| compound | space group | case | theory | remark | result |
|---|---|---|---|---|---|
| Au(111)–Ca-terminated orthorhombic perovskite-type CaZrO3(010) interface | - | - | ML-r²SCAN+rVV10 | this method failed a lab check | reversible work per unit area to separate the interface into two free surfaces 0.86 J m⁻² |
| Rb3Nb2O11 | P21/c | - | ML-hybrid DFT (HSE06) | - | estimated band gap 3.51 eV |
| cubic AgCl(110) on top of orthorhombic BaZnOS(010) | - | - | ML-r²SCAN+rVV10 | this method failed a lab check | work per unit area to separate the interface into two free surfaces 0.85 J m⁻² |
| Mn(NH2)2 | P42/nmc | interstitial H | ML-hybrid DFT (HSE06) | further charges may be stable | charge-state transition level (0/-) referenced to the VBM 2.64 eV |
| monoclinic CsGaP(001) surface | C2/m | - | ML-DFT (r2SCAN) | - | ionisation energy 1.35 eV |
| cubic Ta2Co6SiPd9 | Fd-3m | - | ML-DFT (r2SCAN) | - | estimated band gap 0.00 eV |
| triclinic RbMoC2O4NH5 | P-1 | - | ML-DFT (r2SCAN) | - | shear modulus G 10.2 GPa |
| Ni2Ce3O8 | Aea2 | - | ML-r²SCAN+U | - | incompressibility 163 GPa |
| cubic ZnRh2Se4 | Fd-3m | Zn on the Rh site, in the growth regime where the defect forms most readily | ML-r²SCAN with HSE06 band edges | further charges may be stable | defect formation enthalpy with the Fermi energy at midgap 0.94 eV |
| marcasite-type NiSb2(101) on top of wurtz-kesterite Ag2ZnSiS4(010) | - | - | ML-r²SCAN+rVV10 | this method failed a lab check | work per unit area to separate the interface into two free surfaces 0.54 J m⁻² |
| tetragonal MgBaZn2S4 | I-4 | temperature: 300 | ML-r²SCAN+rVV10 | - | directionally averaged lattice thermal conductivity κ_l at 300 K for a monoisotopic composition (Peierls–Boltzmann equation, r2SCAN) 2.01 W/mK |
| amorphous Nb2O5/Al2O3-doped SiO2 (16.5 mol% Nb2O5 and 5.5 mol% Al2O3) | - | - | ML-r²SCAN+rVV10 | a learned potential made the glass | ρ 2.80 g/cm³ |
| trigonal CaIn3Ge4 | P3 | neutral Ca vacancy defect, Ca-rich limit | ML-DFT (r2SCAN) | - | E_f 2.89 eV |
| trigonal FeZrRuO6 | P-31c | - | ML-r²SCAN+U | - | shear modulus G 90 GPa |
| orthorhombic Cu3S2F5 | Imma | - | ML-DFT (r2SCAN) | - | shear modulus G 17.3 GPa |
| P42/mnm TaO2(100) on I41/amd HfSiO4(110) | - | - | ML-r²SCAN+rVV10 | this method failed a lab check | work per unit area to separate the interface into two free surfaces 1.73 J m⁻² |